Machine-learning estimates for real and hypothetical materials

ML-HSE06 run on Br1 H1 O1 Sn1(001) surface (P2_1/m, monoclinic), from the bulk band edges finished: ionisation energy = 6.2 eV
ML-r2SCAN+rVV10 run on La1 S3(100) surface (Aea2, orthorhombic), from the bulk band edges finished: ionisation energy = 5.1 eV
ML-HSE06 run on Ba2 Se4 Si1(100) surface (Pnma, orthorhombic), from the bulk band edges finished: ionisation energy = 5.1 eV
ML-HSE06 run on Al1 Ga2 Lu1 O6(001) surface (C2/c, monoclinic), from the bulk band edges finished: ionisation energy = 7.6 eV
ML-r²SCAN run on Ca3 H6 Li2 N6 Sr2(021) surface (P1, triclinic), from the bulk band edges finished: ionisation energy = 3.0 eV
ML-HSE06 run on O2 S1 Y2(0001) surface (P-3m1, trigonal), from the bulk band edges finished: ionisation energy = 6.0 eV
ML-r²SCAN run on Al3MoO6(BO3) (P63), (10-10) surface, from the bulk band edges finished: ionisation energy = 8.7 eV
ML-r²SCAN run on BaCa(HPO4)2 (P21/c), (100) surface, from the bulk band edges finished: ionisation energy = 7.0 eV
ML-r2SCAN+rVV10 run on C13H14Br2S2Zn(11-3) surface (P2/m, monoclinic), from the bulk band edges finished: ionisation energy = 5.8 eV
ML-HSE06 run on Cu3 F15 K2 Ni2(21-34) surface (R-3m, rhombohedral), from the bulk band edges finished: ionisation energy = 9.5 eV
ML-HSE06 run on Be3 Ca2 Li2 P8(110) surface (C2/m, monoclinic), from the bulk band edges finished: ionisation energy = 4.3 eV
ML-r2SCAN+U run on Fe1 O3 Si1(10-10) surface (P6_3/mmc, hexagonal), from the bulk band edges finished: ionisation energy = 5.2 eV
ML-HSE06 run on Bi11 In20 O48 Tl1(101) surface (C2, monoclinic), from the bulk band edges finished: ionisation energy = 6.6 eV
ML-HSE06 run on Na1 Pr1 Te2(100) surface (Fd-3m, cubic), from the bulk band edges (remark: 4f levels left out) finished: ionisation energy = 5.2 eV
ML-r2SCAN+U run on Fe1 Nb2 O6(100) surface (P4_2/mnm, tetragonal), from the bulk band edges finished: ionisation energy = 6.7 eV
ML-r²SCAN run on Cs2 O7 Pb1 V2(10-14) surface (R-3m, rhombohedral), from the bulk band edges finished: ionisation energy = 6.0 eV
ML-HSE06 run on Ca3 Mg3 O14 Ti4(001) surface (Pm, monoclinic), from the bulk band edges finished: ionisation energy = 6.7 eV
ML-r2SCAN+U run on La3Mn2Sb3O14 (R-3m), (11-20) surface, from the bulk band edges finished: ionisation energy = 3.7 eV
ML-HSE06 run on MnBeCoB2O6 (P-1), (010) surface, from the bulk band edges finished: ionisation energy = 6.6 eV
ML-HSE06 run on Ba4AlTaO8 (Cmmm), (331) surface, from the bulk band edges finished: ionisation energy = 4.4 eV
ML-r²SCAN run on O2 S1 Sm2(0001) surface (P-3m1, trigonal), from the bulk band edges (remark: 4f levels left out) finished: ionisation energy = 5.5 eV
ML-HSE06 run on O14 Re1 Ti6(111) surface (P-42_1m, tetragonal), from the bulk band edges finished: ionisation energy = 6.2 eV
ML-HSE06 run on N2 Sr1 Ti1(10-11) surface (R-3m, rhombohedral), from the bulk band edges finished: ionisation energy = 2.5 eV
ML-HSE06 run on Ba1 F6 Si1(331) surface (Fm-3m, cubic), from the bulk band edges finished: ionisation energy = 10.5 eV
ML-HSE06 run on O8 Se2 Ta1 Y1(010) surface (Cmce, orthorhombic), from the bulk band edges finished: ionisation energy = 7.5 eV
ML-r²SCAN run on Cr2 Ge3 O12 Sr3(110) surface (Ia-3d, cubic), from the bulk band edges finished: ionisation energy = 5.7 eV
ML-HSE06 run on SrLa2O4 (Pnma), (210) surface, from the bulk band edges finished: ionisation energy = 5.4 eV
ML-r²SCAN run on SiI (F-43m), (310) surface, from the bulk band edges finished: ionisation energy = 5.4 eV
ML-HSE06 run on TaCoSi (F-43m), (100) surface, from the bulk band edges finished: ionisation energy = 5.0 eV
ML-HSE06 run on As2 Hg1 S4(012) surface (C2, monoclinic), from the bulk band edges finished: ionisation energy = 6.3 eV
ML-r²SCAN run on ordered Ba0.5Ca0.5HfO3(001) surface (I4mm, tetragonal), from the bulk band edges finished: ionisation energy = 4.9 eV
ML-r²SCAN run on Zr5Nb2O12 (C2/m), (10-1) surface, from the bulk band edges finished: ionisation energy = 3.4 eV